Machine-learning estimates for known or invented materials.

ML-r²SCAN predicts that a MoPt$_2$Si$_3$ contact to Si(100) has a γ$_{int}$ of 0.76 J/m².
ML-r²SCAN predicts that a TaIr$_3$ contact to InAs(110) has a γ$_{int}$ of 1.44 J/m².
ML-r²SCAN predicts that Zr2Pd on 4H-SiC(0001) has a γ$_{int}$ of 1.03 J/m².
ML-r²SCAN predicts that a ScGe contact to CdTe(110) has a γ$_{int}$ of 0.05 J/m².
ML-r²SCAN gives a PdGe contact to InGaAs$_2$(110) a γ$_{int}$ of 0.70 J/m².
ML-r²SCAN gives a LaCu$_2$ contact to Ga$_2$AsP(001) a γ$_{int}$ of -1.33 J/m².
ML-r²SCAN predicts that an ErZn$_{12}$ contact to ZnS(110) has a γ$_{int}$ of 0.62 J/m².
ML-r²SCAN predicts that a ZrVSi contact to AlP(110) has a γ$_{int}$ of 0.51 J/m².
ML-r²SCAN predicts that a Zr$_3$Ga$_2$ contact to SiGe(110) has a γ$_{int}$ of -0.06 J/m².
ML-r²SCAN predicts that a MgIn contact to Si(100) has a γ$_{int}$ of 0.77 J/m².
ML-r²SCAN gives a HfGa$_3$ contact to Ge(110) a γ$_{int}$ of 0.96 J/m².
ML-r²SCAN gives Be on InAs(001) a γ$_{int}$ of 1.54 J/m².
ML-r²SCAN predicts that a PtTe contact to Si(111), with Zn segregated at the interface has a γ$_{int}$ of -0.03 J/m².
ML-r²SCAN predicts that a NiP contact to 6H-SiC(000$\bar{1}$) has a γ$_{int}$ of 1.57 J/m².
ML-r²SCAN gives a CrSi contact to AlN(0001) a γ$_{int}$ of 2.58 J/m².
ML-r²SCAN gives a V$_3$Pt contact to AlP(001) a γ$_{int}$ of 1.00 J/m².
ML-r²SCAN gives a NiB contact to BeTe(110) a γ$_{int}$ of 1.24 J/m².
ML-r²SCAN predicts that RhSi on BAs(110) has a γ$_{int}$ of 1.56 J/m².
ML-r²SCAN gives Ir on AlSb(110) a γ$_{int}$ of 0.03 J/m².
ML-r²SCAN gives MoIr3 on 4H-SiC(000-1) a γ$_{int}$ of 0.84 J/m².
ML-r²SCAN predicts that a ZrZn$_2$ contact to AlGaN$_2$(000$\bar{1}$) has a γ$_{int}$ of -0.40 J/m².
ML-r²SCAN predicts that a TiSi contact to ZnSe(110) has a γ$_{int}$ of 0.61 J/m².
ML-r²SCAN predicts that a TaRh$_3$ contact to β-Ga$_2$O$_3$($\bar{2}$01) has a γ$_{int}$ of 1.64 J/m².
ML-r²SCAN predicts that a ScP contact to AlGaAs$_2$(001) has a γ$_{int}$ of 0.68 J/m².